| Crystal | Symmetry | Method | Energy separation of the spin-split valence bands [meV] |
|---|---|---|---|
| RbPBrF₃ | P1̄, no. 2 | ML-r2SCAN with spin–orbit coupling | 0.00 |
| Fr₃As₂Cl₉ | P3̄m1, no. 164 | ML-r2SCAN with spin–orbit coupling | 0.00 |
| Rb2CeSb2S6 | C2/m | ML-r2SCAN with spin–orbit coupling | 0.00 |
| Zr₄Cs₂O₁₁ | C2/m, no. 12 | ML-r2SCAN with spin–orbit coupling | 0.00 |
| ScSiCN | P6₃mc, no. 186 | ML-r2SCAN with spin–orbit coupling | 0.02 |
| Zn₂RaSrO₄ | Cmmm, no. 65 | ML-r2SCAN with spin–orbit coupling | 0.00 |
| LiTl4Cu2AuF22 | P-1 | ML-r2SCAN with spin–orbit coupling | 0.00 |
| ScY₈Cs₁₂Sb₃Te₂₄ | P1̄, no. 2 | ML-r2SCAN with spin–orbit coupling | 0.00 |